crystal & space group & case & method & remark & result \\
\hline
Ga$_4$Cu$_7$RuPt$_4$ & Pmmn, No. 59 & - & ML-r²SCAN & - & formation enthalpy -0.32 eV/atom \\
ordered GeSe$_{0.25}$S$_{0.75}$ & P$\bar{1}$, No. 2 & As dopant on a Ge site, under the most favorable growth conditions for the defect & ML-r2SCAN+rVV10 with HSE06 band edges & further charges may be stable & formation energy for E$_F$ in the middle of the band gap 1.14 eV \\
Al$_{0.45}$Si$_{0.2}$Ca$_{0.19}$La$_{0.16}$O$_x$ glass & - & - & ML-r2SCAN with HSE06's shift & a learned potential made the glass; this method failed a lab check & predicted optical band gap E$_g$ from the Tauc plot 6.23 eV \\
CGe & F$\bar{4}$3m, No. 216 & neutral Ge monovacancy, under germanium-rich conditions & ML-r²SCAN & - & formation energy 4.95 eV \\
Sc2Rh3Ga & R-3m & - & ML-r²SCAN & - & shear modulus μ 60 GPa \\
BaAl$_2$Ge$_2$O$_8$ & P$\bar{3}$, No. 147 & - & ML-r²SCAN & - & κ$_L$ (avg., isotopically pure, 300 K, r2SCAN-BTE) 3.8 W/m·K \\
ScCa2In2Ba2 & P63/mmc & (0001) surface & ML-RPBE & - & RPBE adsorption energy of C 2.75 eV \\
SrF$_2$(110) on GaP(110) & - & - & ML-r2SCAN+rVV10 with HSE06 band edges & - & band offset VBM(film) − VBM(substrate) -5.44 eV \\
In$_x$Ga$_{1-x}$N (x = 0.3125)/In$_{0.25}$Al$_{0.4375}$Ga$_{0.3125}$N heterojunction on GaN(0001) & - & - & ML-HSE06+SOC & this method failed a lab check & band offset CBM(second layer) − CBM(first layer) 0.63 eV \\
CdGa$_4$As$_4$Se & P4$_2$/m, No. 84 & As monovacancy, under the most favorable growth conditions for the defect & ML-r2SCAN with HSE06 band edges & further charges may be stable & formation energy for E$_F$ in the middle of the band gap 2.15 eV \\
Ag–Ge–Te glass (19 at.% Ag, 18 at.% Ge and 63 at.% Te) & - & - & ML-r2SCAN+rVV10 & a learned potential made the glass & Young's modulus of elasticity 30.0 GPa \\
In$_x$Ga$_{1-x}$As (x = 0.375)/In$_{0.875}$Ga$_{0.125}$As$_{0.5}$P$_{0.5}$ heterojunction on GaAs(001) & - & - & ML-HSE06+SOC & this method failed a lab check & band offset VBM(first layer) − VBM(second layer) 0.13 eV \\